{"compound": "SrZrₓSn₁₋ₓO₃ (x = 0.75)–BaₓPb₁₋ₓSnO₃ (x = 0.5) heterointerface, (001) orientation, at the in-plane lattice constant of BaSn₀.₅Ge₀.₅O₃", "method": "an ML model of a dielectric-dependent hybrid + spin-orbit coupling", "remark": "this method failed a lab check", "CBO (second layer − the first layer) [eV]": -2.64}
{"compound": "BaₓPb₁₋ₓHfO₃ (x = 0.5)–SrSnO₃ heterointerface, (001) orientation, at the in-plane lattice constant of KTaO₃", "method": "an ML model of a dielectric-dependent hybrid + spin-orbit coupling", "remark": "this method failed a lab check", "CBO (second layer − the first layer) [eV]": -0.52}
{"compound": "CaSnO₃–SrSnO₃ heterointerface, (001) orientation, at the in-plane lattice constant of LaScO₃", "method": "an ML model of a dielectric-dependent hybrid + spin-orbit coupling", "remark": "this method failed a lab check", "CBO (second layer − the first layer) [eV]": -0.23}
{"compound": "β-Al1.25In0.25Ga0.5O3/β-Al0.25Ga1.75O3 on β-Al0.25In0.25Ga1.5O3(010)", "method": "an ML model of a dielectric-dependent hybrid + spin-orbit coupling", "remark": "this method failed a lab check", "CBO (second layer − the first layer) [eV]": -0.51}
{"compound": "β-(InₓGa₁₋ₓ)₂O₃ (x = 0.125)–β-(AlₓGa₁₋ₓ)₂O₃ (x = 0.375) heterointerface, (2̄01) orientation, at the in-plane lattice constant of β-AlIn₀.₅Ga₀.₅O₃", "method": "an ML model of a dielectric-dependent hybrid + spin-orbit coupling", "remark": "this method failed a lab check", "CBO (second layer − the first layer) [eV]": 0.55}
{"compound": "KTaO₃–SrHfO₃ heterointerface, (001) orientation, at the in-plane lattice constant of Ba₀.₅Pb₀.₅TiO₃", "method": "an ML model of a dielectric-dependent hybrid + spin-orbit coupling", "remark": "this method failed a lab check", "CBO (second layer − the first layer) [eV]": 2.41}
{"compound": "KTaO₃–KTaₓNb₁₋ₓO₃ (x = 0.25) heterointerface, (001) orientation, at the in-plane lattice constant of LaAl₀.₇₅Lu₀.₂₅O₃", "method": "an ML model of a dielectric-dependent hybrid + spin-orbit coupling", "remark": "this method failed a lab check", "CBO (second layer − the first layer) [eV]": -0.60}
{"compound": "BaₓSr₁₋ₓHfO₃ (x = 0.5)–Ba₀.₅Pb₀.₅Zr₀.₇₅Hf₀.₂₅O₃ heterointerface, (001) orientation, at the in-plane lattice constant of Ba₀.₅Pb₀.₅ZrO₃", "method": "an ML model of a dielectric-dependent hybrid + spin-orbit coupling", "remark": "this method failed a lab check", "CBO (second layer − the first layer) [eV]": -0.81}
{"compound": "KSbO₃–NaTaO₃ heterointerface, (001) orientation, at the in-plane lattice constant of PrScO₃", "method": "an ML model of a dielectric-dependent hybrid + spin-orbit coupling", "remark": "this method failed a lab check", "CBO (second layer − the first layer) [eV]": 2.81}
{"compound": "KTaₓNb₁₋ₓO₃ (x = 0.5)–SrₓPb₁₋ₓTiO₃ (x = 0.5) heterointerface, (001) orientation, at the in-plane lattice constant of LaGaO₃", "method": "an ML model of a dielectric-dependent hybrid + spin-orbit coupling", "remark": "this method failed a lab check", "CBO (second layer − the first layer) [eV]": 0.37}
{"compound": "β-Ga₂O₃–β-(AlₓGa₁₋ₓ)₂O₃ (x = 0.625) heterointerface, (010) orientation, at the in-plane lattice constant of β-Al₁.₅In₀.₂₅Ga₀.₂₅O₃", "method": "an ML model of a dielectric-dependent hybrid + spin-orbit coupling", "remark": "this method failed a lab check", "CBO (second layer − the first layer) [eV]": 1.35}
{"compound": "KSbO3/YInO3 on BiScO3(001)", "method": "an ML model of a dielectric-dependent hybrid + spin-orbit coupling", "remark": "this method failed a lab check", "CBO (second layer − the first layer) [eV]": 3.73}